Surrogate-model predictions

| crystal | functional | remark | ideal work of separation [J/m2] |
|---|---|---|---|
| cubic MgS (100) covered by hexagonal Mg (10-10) | ML-predicted r²SCAN+rVV10 | this method failed a lab check: work of separation | 0.5 |
| Cmcm TiSi2(010) on Pbam Y4C5(110) | ML-predicted r²SCAN+rVV10 | - | 2.8 |
| triclinic CaGe2O5 (10-1) covered by hexagonal Cd (10-10) | ML-predicted r²SCAN+rVV10 | this method failed a lab check: work of separation | 0.9 |
| cubic Tl2PtCl6 (110) covered by orthorhombic BaTiO3 (010) | ML-predicted r²SCAN+rVV10 | - | 0.4 |
| tetragonal NiF2 (100) covered by cubic PbTe (100) | ML-predicted r²SCAN+rVV10 | - | 0.5 |
| orthorhombic Ti3B4 (001) covered by orthorhombic CaAg (001) | ML-predicted r²SCAN+rVV10 | - | 1.5 |
| cubic LuPd (100) covered by hexagonal ZrB2 (10-11) | ML-predicted r²SCAN+rVV10 | - | 3 |
| cubic LaPb3 (111) covered by hexagonal Re (0001) | ML-predicted r²SCAN+rVV10 | - | 2.5 |
| fcc Pt (111) covered by hexagonal Sr (0001) | ML-predicted r²SCAN+rVV10 | - | 3.3 |
| Y (0001) coating on C (001) (diamond structure) | ML-predicted r²SCAN+rVV10 | this method failed its lab check | 4.3 |
| P21/m Ir4Si5(001) on Fm-3m Cu(111) | ML-predicted r²SCAN+rVV10 | - | 3.1 |
| monoclinic Nb2Se (100) covered by β′-NbRu (111) | ML-predicted r²SCAN+rVV10 | - | 2.9 |
| P4/mmm TaRu(110) on P-62m Pd2Si(11-21) | ML-predicted r²SCAN+rVV10 | - | 4 |
| orthorhombic Zr2Se (100) covered by B2 YAg (110) | ML-predicted r²SCAN+rVV10 | - | 1.8 |
| rhombohedral Al6Ge5 (10-11) covered by monoclinic Nb2O5 (100) | ML-predicted r²SCAN+rVV10 | - | 1.5 |
| cubic SrZrO3 (100) covered by fcc Ag (110) | ML-predicted r²SCAN+rVV10 | this method failed a lab check: work of separation | 1.1 |
| monoclinic ScAl3N4 (010) [wurtzite (11-20)] covered by tetragonal YPO4 (110) | ML-predicted r²SCAN+rVV10 | - | 1 |
| tetragonal MgF2 (100) covered by trigonal SrMg2Bi2 (10-11) | ML-predicted r²SCAN+rVV10 | - | 0.5 |
| tetragonal Li2CN2 (101) covered by L12 ScRh3 (111) | ML-predicted r²SCAN+rVV10 | this method failed a lab check: work of separation | 1 |
| P42/mnm MoO2(100) on R-3 BaSnF6(01-12) | ML-predicted r²SCAN+rVV10 | this method failed a lab check: work of separation | 0.7 |
| 1T-PtTe2 (0001) covered by fcc Al (110) | ML-predicted r²SCAN+rVV10 | - | 0.8 |
| R-3 CaPdF6(01-12) on Pnma YScO3(001) | ML-predicted r²SCAN+rVV10 | - | 1.5 |
| R-3m CaCN2(01-12) on Fm-3m CdF2(110) | ML-predicted r²SCAN+rVV10 | - | 1.5 |
| trigonal SiO2 (01-11) covered by orthorhombic Y4C5 (010) | ML-predicted r²SCAN+rVV10 | this method failed a lab check: work of separation | 2.8 |